Estimated by a model fitted to DFT

formula, space group, case, theory, remark, result
hexagonal La₂O₃, "P3̄m1, no. 164", Te_O–F_O pair, ML-predicted HSE06, -, "binding energy (F_O[-1] + Te_O[0] → (F_O-Te_O)[-1], energy released on pairing) 0.99 eV"
GaAs, -, Coᵢ–O_As pair, surrogate HSE06, shallow levels aren't counted, (+2/0) defect level above the top of the valence band 0.44 eV
monoclinic HfO2, P21/c, Cd on Hf's site next to a vacancy of Hf, ML-HSE06, shallow levels aren't counted, (-2/-3) defect level above the top of the valence band 2.39 eV
monoclinic ZrO2, P21/c, Mo on Zr's site next to a vacancy of O, ML-HSE06, shallow levels aren't counted, (-1/-2) defect level above the top of the valence band 4.78 eV
wurtzite BeO, P63mc, Li on Be's site next to Sr on Be's site, ML-HSE06, -, "binding energy (Li_Be[-1] + Sr_Be[0] → (Li_Be-Sr_Be)[-1], energy released on pairing) 0.1 eV"
BN, F-43m, La on B's site next to O on N's site, ML-HSE06, -, "binding energy (La_B[0] + O_N[-1] → (La_B-O_N)[-1], energy released on pairing) 2.62 eV"
GaSb, -, vanadium interstitial adjacent to a Ti atom occupying a Ga lattice site, ML-estimated HSE06, shallow levels aren't counted, (+2/+1) defect level above the top of the valence band 0.34 eV
c-In₂O₃, -, Hᵢ–As_O pair, ML-predicted HSE06, -, "binding energy (As_O[-1] + Hᵢ[+1] → (As_O-Hᵢ)[0], energy released on pairing) 0.85 eV"
4H-SiC, "P6₃mc, no. 186", Nᵢ–As_C pair, ML-estimated HSE06, -, "binding energy (As_C[+1] + Nᵢ[+1] → (As_C-Nᵢ)[+2], energy released on pairing) -0.65 eV"
theta-Al₂O₃, -, Li_Al–Al_O pair, ML-predicted HSE06, -, "binding energy (Al_O[+3] + Li_Al[-2] → (Al_O-Li_Al)[+1], energy released on pairing) 4.17 eV"
zinc-blende AlAs, F-43m, S on As's site next to Si on Al's site, estimated HSE06, -, "binding energy (S_As[+1] + Si_Al[+1] + e⁻ → (S_As-Si_Al)[+1], energy released on pairing) -0.15 eV"
cubic Y2O3, Ia-3, C on O's site next to Mg on Y's site, ML-HSE06, -, "binding energy (C_O[+6] + Mg_Y[-1] → (C_O-Mg_Y)[+5], energy released on pairing) 2.97 eV"
GaN, -, Niᵢ–Ti_Ga pair, ML-HSE06, shallow levels aren't counted, (+2/+1) defect level above the top of the valence band 1.21 eV
2H-WSe₂, -, Fᵢ–K_W pair, ML-HSE06, -, "binding energy (K_W[0] + Fᵢ[-1] → (K_W-Fᵢ)[-1], energy released on pairing) 0.97 eV"
β-Ga₂O₃, -, "vacancy-assisted diffusion of substitutional Sr on Ga sites, charge state -4", ML-HSE06, -, migration barrier 2.38 eV
2H-MoS2, P63/mmc, Ba on Mo's site next to interstitial O, ML-HSE06, shallow levels aren't counted, (+1/0) defect level above the top of the valence band 0.01 eV